These calculated values have been blurred a little, so none is exact.

Checked the approximate r2SCAN+rVV10 with HSE06 band edges CBO (top layer relative to the bottom layer) for a Mo0.75W0.25S2/WS2 heterobilayer and got -0.47 eV.
The CBO (Al0.5Ga0.5As relative to GaAs) obtained with approximate r²SCAN for the interface of Al0.5Ga0.5As grown on (001) GaAs is about 0.4 eV.
The CBO (film relative to the substrate) for the YF3(010)/AcCl3(11-20) heterojunction, according to approximate r2SCAN+rVV10 with HSE06 band edges, is 1.87 eV.
Estimated metastable (-2/-1) defect level below the bottom of the conduction band for La at the Hf position paired with Y at the Hf position (La(Hf)–Y(Hf)) in monoclinic hafnium oxide (approximate HSE06): about 4.6 eV.
Note on the Ga4GeO8(20-1)/BaSi2O5(100) heterojunction: VBO (film relative to the substrate) with approximate r2SCAN+rVV10 with HSE06 band edges is about -0.60 eV.
Q: What is the approximate r2SCAN+rVV10 with HSE06 band edges CBO (top layer relative to the bottom layer) for an In2Se3-oct/HfNI heterobilayer (remark: unreliable, as it has next to no gap)? A: about -0.3 eV.
With approximate HSE06, the pairing energy for neutral defects (positive if bound) for Hf at the Zr position paired with the O self-interstitial (Hf(Zr)–O(i)) in baddeleyite (zirconia) is about -0.18 eV.
Using approximate HSE06, we find that the pairing energy for neutral defects (positive if bound) for Se at the As position paired with Si at the Ga position (Se(As)–Si(Ga)) in zincblende gallium arsenide (F-43m, cubic) is about 0.22 eV.
Within the approximate HSE06 approximation, the pairing energy for Al(Hf)′ + Ba(Hf)^{×} → (Al(Hf)–Ba(Hf))′ (positive if bound) for Al on Hf's site next to Ba on Hf's site in monoclinic HfO2 (P21/c) (remark: the host may rearrange around Al_Hf–Ba_Hf(-1); the host may rearrange around Ba_Hf(0)) takes the value 1.85 eV.
In this work, the metastable (+2/+3) defect level above the top of the valence band for C at the N position paired with Li at the Ga position (C(N)–Li(Ga)) in hexagonal gallium nitride (remark: C_N–Li_Ga(+3) can rearrange into a lower defect; C_N–Li_Ga can rearrange into a lower defect) at the approximate r²SCAN level is about 1.06 eV.
In this work, the (0/+1) defect level above the top of the valence band for Al at the La position paired with a missing O atom (Al(La)–V(O)) in hexagonal lanthanum oxide (P-3m1, trigonal) at the approximate HSE06 level is 4.4 eV.
For a system consisting of the InP–Al0.5Ga0.5P0.25Sb0.75 heterointerface, coherently strained to (001)-oriented InP, the approximate HSE06+SOC VBO (first layer relative to the second layer) is -0.93 eV.
Based on approximate HSE06, the (0/+2) defect level above the top of the valence band for Ge on Ga's site next to Hf on Ga's site in β-Ga2O3 (C2/m) (remark: at or just beyond a band edge in HSE06) is estimated at 3.79 eV.
Note that the approximate r²SCAN energy of segregation to the interface from within In0.25Ga0.75As for O in place of As at the interface of In0.25Ga0.75As on GaAs(001) (1.56×10¹⁴ per cm²) is about 0.0 eV.
With exchange and correlation described by approximate r²SCAN, the energy change on moving the impurity from the main interface site to the In site in the bulk of In0.25Ga0.75N for Mg in place of Ga or In at the interface of In0.25Ga0.75N on GaN(0001) (2.85×10¹⁴ per cm²) is 0.02 eV.
What does approximate HSE06 give for the energy of the highest saddle point for an impurity jump of the Be–vacancy pair moving on the Al sublattice in θ-alumina (charge state -4) (remark: The guest and the vacancy have formal charges of one sign, so they may repel, and be kept together only by the definition)? about 2.0 eV.
